Estimated by a model fitted to DFT

Q: What does ML-predicted r2SCAN+rVV10 give for Cu(110) covered by Ti₅Se₄(100)?
A: The work of separation (WoS) is 1.13 J m⁻².

Q: What does ML-predicted r2SCAN+rVV10 give for TiRe(111) covered by tetragonal YSi₂(101)?
A: The work of separation (WoS) is 4.96 J m⁻².

Q: What does ML-predicted r2SCAN+rVV10 give for MgB₂(101̄1) covered by ZrRu(110)?
A: The work of separation (WoS) is 3.28 J m⁻².

Task: estimate the ML-predicted r2SCAN+rVV10 result for Pm-3m MgPd(111) on I41/amd Mo2N(100).
Answer: work of separation (WoS) 3.12 J m⁻²

Q: What does ML-predicted r2SCAN+rVV10 give for Mg₃Sb₂(0001) covered by Ge(100)?
A: The work of separation (WoS) is 1.04 J m⁻².

Q: What does ML-predicted r2SCAN+rVV10 give for CdSnAs₂(100) covered by Mo(100) (remark: this method failed a lab check: work of separation)?
A: The work of separation (WoS) is 2.77 J m⁻².

Task: estimate the ML-predicted r2SCAN+rVV10 result for Si₂N₂O(110) covered by GdGaO₃(100).
Answer: work of separation (WoS) 2.12 J m⁻²

Task: estimate the ML-predicted r2SCAN+rVV10 result for Pb(111) on top of WB(112) (remark: this method has passed no lab check, and failed one on pairs that react).
Answer: interfacial cleavage energy 1.55 J m⁻²

Task: estimate the ML-predicted r2SCAN+rVV10 result for TiRe(100) covered by TmIn₃(111).
Answer: work of separation (WoS) 3.38 J m⁻²

Task: estimate the ML-predicted r2SCAN+rVV10 result for HgCdTe₂(001) [zincblende (100)] covered by WC(101̄0) (remark: this method failed a lab check: work of separation).
Answer: work of separation (WoS) 0.53 J m⁻²

Q: What does ML-predicted r2SCAN+rVV10 give for Bi₂TeO₆(010) covered by Rb₂S₃(010)?
A: The work of separation (WoS) is 0.81 J m⁻².

Task: estimate the ML-predicted r2SCAN+rVV10 result for Fd-3m YNi2(100) on Pna21 LiB3O5(100) (remark: this method failed a lab check: work of separation).
Answer: work of separation (WoS) 1.59 J m⁻²

Task: estimate the ML-predicted r2SCAN+rVV10 result for VH₂(110) covered by fcc Co(111).
Answer: work of separation (WoS) 3.63 J m⁻²

Task: estimate the ML-predicted r2SCAN+rVV10 result for Cr(110) on CoSi2(110) (fluorite structure) (remark: this method has passed no lab check, and failed one on pairs that react).
Answer: interfacial cleavage energy 4.07 J m⁻²

Q: What does ML-predicted r2SCAN+rVV10 give for YZn(100) covered by HfRu(100)?
A: The work of separation (WoS) is 4.39 J m⁻².

Task: estimate the ML-predicted r2SCAN+rVV10 result for Pnma NiSi(001) on I41/a BaAu2O4(100) (remark: this method failed a lab check: work of separation).
Answer: work of separation (WoS) 3.55 J m⁻²

Task: estimate the ML-predicted r2SCAN+rVV10 result for P6/mmm YGa2(0001) on Im-3m Fe(110).
Answer: work of separation (WoS) 3.32 J m⁻²

Q: What does ML-predicted r2SCAN+rVV10 give for P63/mmc Sr(0001) on I4/mcm Nb5Si3(100)?
A: The work of separation (WoS) is 1.88 J m⁻².

Q: What does ML-predicted r2SCAN+rVV10 give for Pb(001) on top of Pt-terminated PtCoO₂(0001) (remark: this method has passed no lab check, and failed one on pairs that react)?
A: The interfacial cleavage energy is 3.39 J m⁻².

Q: What does ML-predicted r2SCAN+rVV10 give for Cmcm CaAg(010) on Pmn21 Cu2HgSiS4(010) (remark: this method failed a lab check: work of separation)?
A: The work of separation (WoS) is 1.16 J m⁻².

Task: estimate the ML-predicted r2SCAN+rVV10 result for SrH₂(011) covered by CoSn₂(100) (remark: this method failed a lab check: work of separation).
Answer: work of separation (WoS) 0.84 J m⁻²

Q: What does ML-predicted r2SCAN+rVV10 give for PtAs₂(100) covered by V₈N(110) (remark: this method failed a lab check: work of separation)?
A: The work of separation (WoS) is 3.86 J m⁻².

Q: What does ML-predicted r2SCAN+rVV10 give for MgSb₂O₆(001) covered by Ni₃C(101̄4) (remark: this method failed a lab check: work of separation)?
A: The work of separation (WoS) is 2.94 J m⁻².

Q: What does ML-predicted r2SCAN+rVV10 give for ScAl₃(100) covered by Sr₃SnO(100)?
A: The work of separation (WoS) is 1.4 J m⁻².